Estimated by a model fitted to DFT

## AlTaO4(010) [Pbcn] covered by PtIn2(110) [Fm-3m]
ML-predicted r2SCAN+rVV10 results
remark: this method failed a lab check: work of separation
work of separation: 0.87 J/m²

## Au(111)/KBr(001) (rock salt type) stack
ML-predicted r2SCAN+rVV10 results
remark: this method failed a lab check: a work of adhesion's change between two substrates
work of separation: 0.48 J/m²

## SrCuAs(10-10) [P63/mmc] covered by LiZn(110) [Fd-3m]
ML-predicted r2SCAN+rVV10 results
remark: this method failed a lab check: work of separation
work of separation: 1.13 J/m²

## Cu2CdSiSe4(010) [Pmn21] covered by NaLuS2(0001) [R-3m]
ML-predicted r2SCAN+rVV10 results
work of separation: 0.36 J/m²